{"compound": "Sm₂O₂S(011̄1) grown on CdF₂(110)", "method": "ML-r2SCAN+rVV10 with HSE06 band edges", "remark": "4f levels left out", "band offset VBM(Sm₂O₂S) − VBM(CdF₂) [eV]": 3.62}
{"compound": "Rb₂S(111) grown on Sr₄P₂O(101)", "method": "ML-r2SCAN+rVV10 with HSE06 band edges", "band offset VBM(Rb₂S) − VBM(Sr₄P₂O) [eV]": -1.68}
{"compound": "NaCl(100) grown on BaSnO₃(100), fit 4", "method": "ML-r2SCAN+rVV10 with HSE06 band edges", "band offset VBM(NaCl) − VBM(BaSnO₃) [eV]": -0.44}
{"compound": "GdInO₃(101̄0) grown on ZnSe(110)", "method": "ML-r2SCAN+rVV10 with HSE06 band edges", "remark": "4f levels left out", "band offset VBM(GdInO₃) − VBM(ZnSe) [eV]": -1.62}
{"compound": "P-3m1 SrMg2Sb2(10-11) on I4/mmm Sr4P2O(001)", "method": "ML-r2SCAN+rVV10 with HSE06 band edges", "band offset VBM(SrMg₂Sb₂) − VBM(Sr₄P₂O) [eV]": 0.72}
{"compound": "MgSb₂O₆(001) grown on ScAl₃N₄(010) [wurtzite (11-20)]", "method": "ML-r2SCAN+rVV10 with HSE06 band edges", "band offset VBM(MgSb₂O₆) − VBM(ScAl₃N₄) [eV]": -0.98}
{"compound": "Sc₄C₃(110) grown on GaAs(110)", "method": "ML-r2SCAN+rVV10 with HSE06 band edges", "band offset VBM(Sc₄C₃) − VBM(GaAs) [eV]": 0.78}
{"compound": "PdS(110) grown on SrTa₂O₆(100)", "method": "ML-r2SCAN+rVV10 with HSE06 band edges", "band offset VBM(PdS) − VBM(SrTa₂O₆) [eV]": 2.52}
{"compound": "LiF(100) grown on PbBrF(001)", "method": "ML-r2SCAN+rVV10 with HSE06 band edges", "band offset VBM(LiF) − VBM(PbBrF) [eV]": -1.76}
{"compound": "SrTa₂O₆(100) grown on hexagonal GaN(101̄0)", "method": "ML-r2SCAN+rVV10 with HSE06 band edges", "band offset VBM(SrTa₂O₆) − VBM(GaN) [eV]": -2.61}
{"compound": "AlP(110) grown on WS₂(0001)", "method": "ML-r2SCAN+rVV10 with HSE06 band edges", "band offset VBM(AlP) − VBM(WS₂) [eV]": -0.85}
{"compound": "Fd-3m Ge(110) on Imm2 SrSi6N8(100)", "method": "ML-r2SCAN+rVV10 with HSE06 band edges", "band offset VBM(Ge) − VBM(SrSi₆N₈) [eV]": 2.58}
{"compound": "MgBr₂(0001) grown on AlSb(110)", "method": "ML-r2SCAN+rVV10 with HSE06 band edges", "band offset VBM(MgBr₂) − VBM(AlSb) [eV]": -2.99}
{"compound": "Bi₂Se₃(0001) grown on SiSe₂(100)", "method": "ML-r2SCAN+rVV10 with HSE06 band edges", "band offset VBM(Bi₂Se₃) − VBM(SiSe₂) [eV]": 0.48}
{"compound": "BiOBr(001) grown on Ca₃Ti₂O₇(100)", "method": "ML-r2SCAN+rVV10 with HSE06 band edges", "band offset VBM(BiOBr) − VBM(Ca₃Ti₂O₇) [eV]": -2.09}
{"compound": "BaS(100) grown on LaOBr(001)", "method": "ML-r2SCAN+rVV10 with HSE06 band edges", "band offset VBM(BaS) − VBM(LaOBr) [eV]": 2.73}
{"compound": "YNiBi(100) grown on MgTi₂O₅(001)", "method": "ML-r2SCAN+rVV10 with HSE06 band edges", "band offset VBM(YNiBi) − VBM(MgTi₂O₅) [eV]": 4.07}
{"compound": "Fd-3m Ge(100) on I4/mmm K2MgH4(001)", "method": "ML-r2SCAN+rVV10 with HSE06 band edges", "band offset VBM(Ge) − VBM(K₂MgH₄) [eV]": 2.83}
{"compound": "As₂Te₃(001) grown on NaF(100)", "method": "ML-r2SCAN+rVV10 with HSE06 band edges", "band offset VBM(As₂Te₃) − VBM(NaF) [eV]": 3.85}
{"compound": "SnO₂(110) grown on MoSe₂(0001)", "method": "ML-r2SCAN+rVV10 with HSE06 band edges", "band offset VBM(SnO₂) − VBM(MoSe₂) [eV]": -3.06}
{"compound": "cubic ZrO₂(111) grown on PbO(100)", "method": "ML-r2SCAN+rVV10 with HSE06 band edges", "band offset VBM(ZrO₂) − VBM(PbO) [eV]": -2.19}
{"compound": "Fm-3m NaH(100) on Pn-3m Ag2O(110)", "method": "ML-r2SCAN+rVV10 with HSE06 band edges", "band offset VBM(NaH) − VBM(Ag₂O) [eV]": -0.89}
{"compound": "Y₃Al₅O₁₂(110) grown on AuBr(001)", "method": "ML-r2SCAN+rVV10 with HSE06 band edges", "band offset VBM(Y₃Al₅O₁₂) − VBM(AuBr) [eV]": -1.28}
{"compound": "HgCdTe₂(100) [zincblende (110)] grown on Ca₃GeO(001)", "method": "ML-r2SCAN+rVV10 with HSE06 band edges", "band offset VBM(HgCdTe₂) − VBM(Ca₃GeO) [eV]": -1.06}
{"compound": "hexagonal CdS(0001)A grown on BaZnOS(010)", "method": "ML-r2SCAN+rVV10 with HSE06 band edges", "band offset VBM(CdS) − VBM(BaZnOS) [eV]": 0.12}
{"compound": "AlInP₂(100) [zincblende (110)] grown on LaYO₃(001)", "method": "ML-r2SCAN+rVV10 with HSE06 band edges", "band offset VBM(AlInP₂) − VBM(LaYO₃) [eV]": 2.20}
{"compound": "cubic C(110) grown on As₂Te₃(100)", "method": "ML-r2SCAN+rVV10 with HSE06 band edges", "band offset VBM(C) − VBM(As₂Te₃) [eV]": -1.25}
{"compound": "Pm-3m KMgF3(110) on Ia-3d Gd3Ga5O12(110)", "method": "ML-r2SCAN+rVV10 with HSE06 band edges", "remark": "4f levels left out", "band offset VBM(KMgF₃) − VBM(Gd₃Ga₅O₁₂) [eV]": -2.88}
{"compound": "Ca₃Ti₂O₇(100) grown on Te(101̄0)", "method": "ML-r2SCAN+rVV10 with HSE06 band edges", "band offset VBM(Ca₃Ti₂O₇) − VBM(Te) [eV]": -1.91}
{"compound": "LaCuOS(001) grown on ZnPtF₆(112̄0)", "method": "ML-r2SCAN+rVV10 with HSE06 band edges", "band offset VBM(LaCuOS) − VBM(ZnPtF₆) [eV]": 2.97}
{"compound": "Cu₂O(110) grown on Ge(100)", "method": "ML-r2SCAN+rVV10 with HSE06 band edges", "band offset VBM(Cu₂O) − VBM(Ge) [eV]": -1.12}
{"compound": "KMgF₃(100) grown on RbTmS₂(101̄4)", "method": "ML-r2SCAN+rVV10 with HSE06 band edges", "remark": "4f levels left out", "band offset VBM(KMgF₃) − VBM(RbTmS₂) [eV]": -4.72}